compound	symmetry	case	theory	migration barrier [eV]
ordered Hg0.125Cd0.875Te	F-43m	Cd vacancy migration, ion charge: 2, path: the easiest	ML-HSE06 on a learned potential's paths	1.1